Estimates, from a fitted model

ML-estimated band gap [eV]
Ge0.1Te0.2Pb0.9Se0.8 0.25
CrBi2O6 1.71
Sr0.3Ca0.7CuSeF 2.86
Ca2Cr4Cu4Sb6O27 2.10
LaSbSe1.9Te0.1O (P4/nmm, tetragonal) 0.88
Rb2PtSe2 1.62
KGaGe2O6 (R-3m, rhombohedral) 4.84
Al1.7Ga0.3O3 7.98
Cu0.92Ag0.08Cd2InS4 1.57
Te0.92W0.08O2 (C2, monoclinic) 3.41
Sr2.37Ba0.63Bi4Se9 0.63
Ba3As4S2O20 5.41
LaCuS0.82Se0.18O 2.96
MoSe1.7O0.3 1.46
Al0.2Ga0.8Sb 0.93
CsMnNaH9 3.01
RbFeI2.61Cl0.39 2.39
Cu2Cd0.24SnZn0.76S4 1.46
K2Se4.6S0.4 1.88
GeSbO3 (R-3, rhombohedral) 3.40
Er2W3O12 3.91
Ba(AuSe)2 2.19
NaSe2Y 3.23
KEuI3 2.69
SrZrTeO6 (P-31c, trigonal) 4.06
CdAg2GeTe4 0.73
CdCu2(PSe3)2 1.80
Li2Eu1.86Nb3O3S7 1.28
Na3Li3Nb2F12 2.53
Ba4Sb2S 0.96
Mg2NI 3.29
SmGe3W3N9 1.80